Estimated by a model fitted to DFT

α-Al2O3, barium substituting for aluminum paired with an iodine atom occupying an oxygen site; ML-predicted HSE06 (remark: shallow levels aren't counted); (+4/+3) level measured from the valence band maximum: 0.51 eV
zinc-blende InP in F-43m, single In vacancy immediately neighbouring the As_P substitutional defect; surrogate HSE06 (remark: shallow levels aren't counted); +1/0 level relative to the VBM: 0.39 eV